Surrogate-model predictions (not first-principles results):

When the manganese hafnium oxide Mn3HfO8 (space group Cc) is calculated with ML-r2SCAN+U, the distance to the next valence band of its spin is 0.013 eV.

When the barium calcium manganese sulfide BaCa2MnS4 (space group Cmcm) is calculated with ML-r2SCAN+rVV10 shifted to the HSE06 gap, the refractive index at 589 nm is 2.29.

We ran ML-r²SCAN on Mn2TiAl intermetallic (space group P4/mmm) and found that its permittivity at 633 nm (ε1) is 1.4.

When the lithium scandium oxide LiScO2 (space group R-3m) (temp. 300 K) is calculated with ML-r²SCAN, the four phonon percent of heat carrying phonons scattering is 24.4.

We ran ML-r²SCAN on Ti3CoGa3Si2 (space group P-62m) and found that its absorption of a small sphere in water (700 to 1350 nm) is 4.27 μm²/μm³.

We ran ML-r²SCAN on InTiF7 (space group P21) (at 300 K) and found that its lattice thermal diffusivity is 0.68 mm²/s.

We ran ML-r²SCAN on Al2Si2O7 (space group Pnma) (temp. 300 K) and found that its median speed (heat carriers) is 4.57 km/s.

We ran ML-r2SCAN+rVV10 on the cubic SrZrO3 (110)/Cu2GeS3 (010) interface and found that its interface dipole is -1.47 eV.

We ran ML-r²SCAN on Ca6YMg4FeCo (space group P-4) and found that its resistivity times mean free path along best axis is 20.2 ×10⁻¹⁶ Ω m².

When the In0.9375Al0.0625As0.5625P0.4375/Al0.5625Ga0.4375As0.375Sb0.625 interface grown on In0.125Al0.875Sb(001) is calculated with ML-HSE06 with spin–orbit coupling, the estimated first layer's gap is 0.420 eV.

We ran ML-r²SCAN on SiAl2B (space group P6_222) and found that its lowest plasma frequency is 4.45 eV.

We ran ML-r²SCAN on the mercury gallium oxide HgGa4O7 (space group Pmn2_1) and found that its cohesive energy is 4.36 eV/atom.

We ran ML-r²SCAN on Li3EuC3O9 (space group Ama2) and found that its elastic constant (C13) is 50 GPa.

When K2MnSeO4F3 (space group P2_1/c) is calculated with ML-r2SCAN+U shifted to the HSE06 gap, the Abbe number is 42.9.

We ran ML-HSE06 with spin–orbit coupling on the In0.1875Al0.375Ga0.4375N/In0.3125Al0.4375Ga0.25N interface grown on ZnO(0001) and found that its estimated second layer's gap is 2.76 eV.

We ran ML-r²SCAN on SrHf3Sb2As2 (space group P3m1) and found that its volume is 24.2 Å³/atom.

When Mn3SnBi intermetallic (space group I4/mcm) is calculated with ML-r²SCAN, the bulk over shear modulus is 1.56.

When the calcium iridium arsenide CaIrAs (space group I4/mmm) is calculated with ML-r²SCAN, the least unscreened plasma energy over polarisations is 1.78 eV.

We ran ML-r2SCAN+rVV10 on the barium aluminum antimonide BaAlSb (space group Pnma) and found that its elastic constant (C33) is 69 GPa.

When Sn_Bi in lithium bismuth oxide LiBiO3 (space group Pccn) (under the most favorable growth conditions for the defect) is calculated with ML-r2SCAN with HSE06 band edges (remark: further charges may be stable), the formation energy with Fermi level at valence band top (charge 0) is 1.71 eV.

When SiH4 (space group R-3) is calculated with ML-r2SCAN+U+rVV10, the elastic constant (C12) is 2 GPa.

We ran ML-r2SCAN shifted to the HSE06 gap on the sodium copper vanadium oxide NaCu4V3O12 (space group I-42d) and found that its refractive index at 589 nm (across c) is 2.19.

We ran ML-r2SCAN+rVV10 on ordered LaBr1.5Cl1.5 (space group Cm) and found that its cohesive energy is 4.67 eV/atom.